A fitted model's guesses for real and hypothetical materials (not first-principles results)

When a (110) slab of NaIrTl2H6 (Fm-3m) (from the bulk band edges) is calculated with ML-HSE06, the ionization potential is 5.18 eV.

When a (011) slab of Na2Ra(NH2)4 (P-1) (from the bulk band edges) is calculated with ML-HSE06, the ionization potential is 4.36 eV.

When a (010) slab of GdTcO4 (C2/c) (from the bulk band edges) is calculated with ML-HSE06, the ionization potential is 6.43 eV.

We ran ML-r2SCAN+U on a (100) slab of MoO(PO4) (Pna2_1) (from the bulk band edges) and found that its ionization potential is 7.73 eV.

When the (20-1) surface of BaZnPtTe3 (P21/m) (from the bulk band edges) is calculated with ML-HSE06, the ionization potential is 4.83 eV.

When a (010) slab of Y4VOS6 (Pmn2_1) (from the bulk band edges) is calculated with ML-r2SCAN, the ionization potential is 4.84 eV.

When the (010) surface of AgAlS2 (Pna21) (from the bulk band edges) is calculated with ML-HSE06, the ionization potential is 6.96 eV.

When the (010) surface of FeSi2B12 (Pnma) (from the bulk band edges) is calculated with ML-r2SCAN, the ionization potential is 5.36 eV.

When a (110) slab of LaBiHf2O7 (P4_3) (from the bulk band edges) is calculated with ML-r2SCAN, the ionization potential is 5.95 eV.

We ran ML-HSE06 on a (100) slab of ScSF (P4/nmm) (from the bulk band edges) and found that its ionization potential is 6.58 eV.

When a (001) slab of La3ScSe6 (P2_1/m) (from the bulk band edges) is calculated with ML-r2SCAN+rVV10, the ionization potential is 4.98 eV.

When a (100) slab of RbTlGaAlS4 (C2/c) (from the bulk band edges) is calculated with ML-HSE06, the ionization potential is 5.75 eV.

We ran ML-r2SCAN+rVV10 on a (-111) slab of C14H14ClNO4 (P-1) (from the bulk band edges) and found that its ionization potential is 5.66 eV.

When a (100) slab of hafnium pyrovanadate (Pa-3) (from the bulk band edges) is calculated with ML-r2SCAN, the ionization potential is 9.37 eV.

When a (015) slab of AgAsS (Pnma) (from the bulk band edges) is calculated with ML-HSE06, the ionization potential is 5.19 eV.

We ran ML-HSE06 on a (101) slab of Ac4Al3CrO12 (P4/mmm) (from the bulk band edges) and found that its ionization potential is 5.71 eV.

We ran ML-HSE06 on the (001) surface of CaC2 (I4/mmm) (from the bulk band edges) and found that its ionization potential is 6.86 eV.

We ran ML-r2SCAN on a (10-12) slab of Ba3Mg2Cu2As4 (P-3m1) (from the bulk band edges) and found that its ionization potential is 2.93 eV.

When a (11-22) slab of Ru2OF5 (P3_121) (from the bulk band edges) is calculated with ML-HSE06, the ionization potential is 7.59 eV.

When the (120) surface of Li2MnGeO4 (Pmn21) (from the bulk band edges) is calculated with ML-HSE06, the ionization potential is 5.86 eV.

We ran ML-HSE06 on a (11-20) slab of Sr3LaInO6 (R-3c) (from the bulk band edges) and found that its ionization potential is 4.68 eV.

We ran ML-r2SCAN+rVV10 on the (100) surface of Sr2InAsSe5 (Cmc21) (from the bulk band edges) and found that its ionization potential is 4.81 eV.

When a (100) slab of C3O2S2F4 (P2_1/c) (from the bulk band edges) is calculated with ML-HSE06, the ionization potential is 7.61 eV.

When a (100) slab of Bi2AsSe2 (C2/m) (from the bulk band edges) is calculated with ML-HSE06, the ionization potential is 5.03 eV.

When a (101) slab of strontium orthotitanate (P2_1/c) (from the bulk band edges) is calculated with ML-HSE06, the ionization potential is 6.52 eV.

We ran ML-r2SCAN on a (001) slab of ordered Cs0.5Rb1.5CdH4 (P2_1) (from the bulk band edges) and found that its ionization potential is 4.26 eV.

When a (0001) slab of MnCrHfO7 (R-3) (from the bulk band edges) is calculated with ML-r2SCAN+U, the ionization potential is 8.85 eV.

We ran ML-r2SCAN on a (010) slab of BaCdAs2O7 (P-1) (from the bulk band edges) and found that its ionization potential is 7.34 eV.

When a (01-1) slab of CaMo2S3 (P-1) (from the bulk band edges) is calculated with ML-HSE06, the ionization potential is 4.58 eV.

We ran ML-r2SCAN on a (110) slab of Sr2BiVO6 (Cmc2_1) (from the bulk band edges) and found that its ionization potential is 5.04 eV.

We ran ML-r2SCAN+rVV10 on a (210) slab of BeHgSeO (P2_1/c) (from the bulk band edges) and found that its ionization potential is 5.91 eV.

We ran ML-HSE06 on the (100) surface of SrDyScTe4 (P2/m) (from the bulk band edges) (remark: 4f levels left out) and found that its ionization potential is 4.17 eV.